Ga$_{2}$Ge$_{2}$La (P$\bar{3}$m1) by ML-r²SCAN → formation enthalpy -0.49 eV/atom
amorphous 81SrO·19TeO$_{2}$ by ML-r2SCAN with HSE06's shift (remark: a learned potential made the glass; this method failed a lab check) → estimated Tauc band gap 3.63 eV
As$_{2}$O$_{9}$Sc$_{4}$ (P1) by ML-r²SCAN (remark: without LO-TO splitting) → top zone-centre optical mode 780 cm⁻¹
amorphous Ga$_{0.87}$Lu$_{0.07}$Si$_{0.06}$O$_{0.612}$N$_{0.612}$ by ML-r2SCAN+rVV10 (remark: a learned potential made the glass) → energy of formation ΔE$_{f}$ -1.41 eV/atom
NaAcS2 (R-3m), at 300 K by ML-r2SCAN+rVV10 → monoisotopic lattice thermal conductivity 2.33 W/(m·K)
amorphous 64ZnO·36SiO$_{2}$ by ML-r2SCAN+rVV10 (remark: a learned potential made the glass) → Young's modulus (Y) 80 GPa
Co2Fe3Se13 (P21/m), Co migration by the vacancy mechanism, charge: 1, path: the easiest by ML-HSE06 on a learned potential's paths → migration energy barrier 2.16 eV
amorphous Hf$_{0.41}$La$_{0.34}$W$_{0.25}$O$_{1.084}$N$_{0.664}$ by ML-r²SCAN (remark: a learned potential made the glass) → static dielectric constant 22.1